Output of a DFT surrogate for materials that may not exist.

Q: What does ML-r2SCAN with HSE06 band edges give for the O-terminated diamond(111)–YGa2 interface (remark: this method failed a lab check)?
A: The electron barrier is 4.4 eV.

Task: estimate the ML-r2SCAN with HSE06 band edges result for the ZnO(10-10)–TaS2 interface (remark: this method failed a lab check).
Answer: electron barrier 0.3 eV

Task: estimate the ML-r2SCAN with HSE06 band edges result for the InGaP2(001)–PtRu interface (remark: this method failed a lab check).
Answer: electron barrier 0.8 eV

Task: estimate the ML-r2SCAN with HSE06 band edges result for the Si(111)–Zr2Ag interface (remark: this method failed a lab check).
Answer: electron barrier 0.3 eV

Q: What does ML-r2SCAN with HSE06 band edges give for YB12 on AlGaN2(0001) (remark: this method failed a lab check)?
A: The electron barrier is 1.6 eV.

Task: estimate the ML-r2SCAN with HSE06 band edges result for the InGaAs2(001)–ScRe2 interface (remark: this method failed a lab check).
Answer: electron barrier -0.2 eV

Task: estimate the ML-r2SCAN with HSE06 band edges result for Lu3Si5 on GaN(0001) (remark: this method failed a lab check).
Answer: electron barrier 0.7 eV

Q: What does ML-r2SCAN with HSE06 band edges give for the GaN(000-1)–CuS interface (remark: this method failed a lab check)?
A: The electron barrier is 2.0 eV.

Task: estimate the ML-r2SCAN with HSE06 band edges result for the N-terminated diamond(111)–SnP3 interface (remark: this method failed a lab check).
Answer: electron barrier 1.0 eV

Task: estimate the ML-r2SCAN with HSE06 band edges result for the ZnO(0001)–WGe2 interface (remark: this method failed a lab check).
Answer: electron barrier 0.0 eV

Q: What does ML-r2SCAN with HSE06 band edges give for YCu2 on InAlAs2(110) (remark: this method failed a lab check)?
A: The electron barrier is 0.3 eV.

Task: estimate the ML-r2SCAN with HSE06 band edges result for the diamond(001)–MgIn interface (remark: this method failed a lab check).
Answer: electron barrier 4.6 eV

Q: What does ML-r2SCAN with HSE06 band edges give for Gd on diamond(111) (remark: this method failed a lab check; 4f levels left out)?
A: The electron barrier is 4.0 eV.

Task: estimate the ML-r2SCAN with HSE06 band edges result for the AlGaN2(10-10)–ScGa3 interface (remark: this method failed a lab check).
Answer: electron barrier 1.6 eV

Task: estimate the ML-r2SCAN with HSE06 band edges result for the AlN(000-1)–PtPb4 interface (remark: this method failed a lab check).
Answer: electron barrier 3.6 eV

Task: estimate the ML-r2SCAN with HSE06 band edges result for the ZnO(0001)–Li interface (remark: this method failed a lab check).
Answer: electron barrier -0.4 eV

Q: What does ML-r2SCAN with HSE06 band edges give for the Si(111)–RuZn3 interface, with La segregation (remark: this method failed a lab check)?
A: The electron barrier is 0.4 eV.

Task: estimate the ML-r2SCAN with HSE06 band edges result for FeB4 on α-Ga2O3(0001) (remark: this method failed a lab check).
Answer: electron barrier 0.4 eV

Task: estimate the ML-r2SCAN with HSE06 band edges result for PdH on InAs(001) (remark: this method failed a lab check).
Answer: electron barrier -0.4 eV

Task: estimate the ML-r2SCAN with HSE06 band edges result for the CdSe(0001)–TaNi3 interface (remark: this method failed a lab check).
Answer: electron barrier -0.3 eV

Q: What does ML-r2SCAN with HSE06 band edges give for ZrZn2 on AlSb(110) (remark: this method failed a lab check)?
A: The electron barrier is 0.8 eV.

Q: What does ML-r2SCAN with HSE06 band edges give for the GaN(10-10)–ZrRu2 interface (remark: this method failed a lab check)?
A: The electron barrier is 0.9 eV.

Task: estimate the ML-r2SCAN with HSE06 band edges result for ScAg4 on H-terminated diamond(111) (remark: this method failed a lab check).
Answer: electron barrier 4.6 eV

Q: What does ML-r2SCAN with HSE06 band edges give for the 4H-SiC(0001)–CaSi interface (remark: this method failed a lab check)?
A: The electron barrier is 0.8 eV.

Task: estimate the ML-r2SCAN with HSE06 band edges result for the N-terminated diamond(110)–TiSb interface (remark: this method failed a lab check).
Answer: electron barrier 2.5 eV

Task: estimate the ML-r2SCAN with HSE06 band edges result for the AlGaN2(10-10)–Zr interface (remark: this method failed a lab check).
Answer: electron barrier 1.5 eV

Q: What does ML-r2SCAN with HSE06 band edges give for the InGaP2(001)–NiAl interface (remark: this method failed a lab check)?
A: The electron barrier is 0.8 eV.

Task: estimate the ML-r2SCAN with HSE06 band edges result for the ZnS(110)–Cr3Ge interface (remark: this method failed a lab check).
Answer: electron barrier 1.4 eV

Q: What does ML-r2SCAN with HSE06 band edges give for Cr3Si on c-BN(001) (remark: this method failed a lab check)?
A: The electron barrier is 3.3 eV.

Task: estimate the ML-r2SCAN with HSE06 band edges result for the Si(111)–Er5Si3 interface, with Pt segregation (remark: this method failed a lab check; 4f levels left out).
Answer: electron barrier 0.3 eV

Task: estimate the ML-r2SCAN with HSE06 band edges result for the AlN(0001)–Mg interface (remark: this method failed a lab check).
Answer: electron barrier 2.5 eV

Q: What does ML-r2SCAN with HSE06 band edges give for the AlN(0001)–Ti5Si3 interface (remark: this method failed a lab check)?
A: The electron barrier is 2.1 eV.